Estimated by a model fitted to DFT

* Pb(001) on Al2O3(11−20) (corundum structure): ML-predicted r2SCAN+rVV10 (remark: this method failed a lab check: a work of adhesion's change between two substrates) work of separation 0.47 J/m²
* hexagonal Tc(0001)/cubic RuGe(100) interface: ML-predicted r2SCAN+rVV10 (remark: this method failed a lab check: work of separation) work of separation 3.87 J/m²
* cubic RuAl(100)/cubic TiW(100) [bcc (100)] interface: ML-predicted r2SCAN+rVV10 work of separation 5.9 J/m²
* Cd(0001)/OsB2(210) (ruthenium diboride structure): ML-predicted r2SCAN+rVV10 (remark: this method has passed no lab check, and failed one on pairs that react) work of separation 1.87 J/m²
* tetragonal CdZnTe2(100) [zincblende (110)]/tetragonal SrS2(001) interface: ML-predicted r2SCAN+rVV10 work of separation 0.3 J/m²
* tetragonal InGaSb2(001) [zincblende (100)]/rhombohedral AgInO2(01-12) interface: ML-predicted r2SCAN+rVV10 work of separation 0.98 J/m²
* orthorhombic SrCaSi(001)/monoclinic As2Te3(001) interface: ML-predicted r2SCAN+rVV10 work of separation 1.49 J/m²
* orthorhombic Ge2ON2(010)/rhombohedral Ba3Nb2O8(0001) interface: ML-predicted r2SCAN+rVV10 work of separation 1.33 J/m²
* Cu(111)/Al-ended Ti3AlC2(0001) (312 MAX structure): ML-predicted r2SCAN+rVV10 (remark: this method has passed no lab check, and failed one on pairs that react) work of separation 3.21 J/m²
* Fm-3m Co2FeAl(110) on Pm-3m SrHg(111): ML-predicted r2SCAN+rVV10 work of separation 1.99 J/m²
* cubic LaSn3(111)/cubic Co2MnSi(111) interface: ML-predicted r2SCAN+rVV10 work of separation 2.97 J/m²
* tetragonal FePd(001)/cubic FeNi3(111) interface: ML-predicted r2SCAN+rVV10 work of separation 4.88 J/m²
* cubic Ir(110)/hexagonal GaN(10-10) interface: ML-predicted r2SCAN+rVV10 (remark: this method failed a lab check: work of separation) work of separation 2.79 J/m²
* orthorhombic CoB(001)/orthorhombic Nb2C(201) interface: ML-predicted r2SCAN+rVV10 work of separation 4.72 J/m²
* cubic LaMg3(111)/hexagonal Ti2AlC(0001) interface: ML-predicted r2SCAN+rVV10 work of separation 2.59 J/m²
* tetragonal LaSF(001)/rhombohedral RbErO2(0001) interface: ML-predicted r2SCAN+rVV10 work of separation 0.24 J/m²
* I41/amd Mo2N(001) on Fm-3m LaH2(110): ML-predicted r2SCAN+rVV10 work of separation 1.74 J/m²
* cubic YNiBi(100)/cubic TbNiSb(110) interface: ML-predicted r2SCAN+rVV10 work of separation 2.01 J/m²
* cubic TiRe(110)/trigonal ZrS2(0001) interface: ML-predicted r2SCAN+rVV10 (remark: this method failed a lab check: work of separation) work of separation 2.45 J/m²
* hexagonal Mg(0001)/cubic Li2Te(111) interface: ML-predicted r2SCAN+rVV10 (remark: this method failed a lab check: work of separation) work of separation 0.37 J/m²
* tetragonal RuO2(101)/tetragonal Pd4Se(100) interface: ML-predicted r2SCAN+rVV10 work of separation 1.92 J/m²
* tetragonal NbPd3(101)/tetragonal MnO2(100) interface: ML-predicted r2SCAN+rVV10 (remark: this method failed a lab check: work of separation) work of separation 3.84 J/m²
* cubic ScPt(110)/trigonal CdAs2O6(10-12) interface: ML-predicted r2SCAN+rVV10 (remark: this method failed a lab check: work of separation) work of separation 3.04 J/m²
* cubic BaSe(100)/cubic MgSc2S4(100) interface: ML-predicted r2SCAN+rVV10 work of separation 0.42 J/m²
* tetragonal ZnP2(001)/orthorhombic MgSiN2(010) interface: ML-predicted r2SCAN+rVV10 work of separation 1.13 J/m²
* cubic LaRh2(110)/cubic Cu3NbS4(100) interface: ML-predicted r2SCAN+rVV10 (remark: this method failed a lab check: work of separation) work of separation 2.03 J/m²
* tetragonal Nb3B2(100)/cubic Gd2Ti2O7(100) interface: ML-predicted r2SCAN+rVV10 (remark: this method failed a lab check: work of separation) work of separation 1.98 J/m²
* cubic ZrRh3(100)/tetragonal Ni3P(110) interface: ML-predicted r2SCAN+rVV10 work of separation 3.65 J/m²
* cubic TiIr3(110)/monoclinic Ti8Se3(001) interface: ML-predicted r2SCAN+rVV10 work of separation 4.78 J/m²
* hexagonal SrAg5(0001)/orthorhombic BaAg2(011) interface: ML-predicted r2SCAN+rVV10 work of separation 1.34 J/m²
* tetragonal BaTiO3(110)/cubic BN(110) interface: ML-predicted r2SCAN+rVV10 work of separation 1.53 J/m²
* Na(110)/ThO2(111) (fluorite structure): ML-predicted r2SCAN+rVV10 (remark: this method failed a lab check: a work of adhesion's change between two substrates) work of separation 0.37 J/m²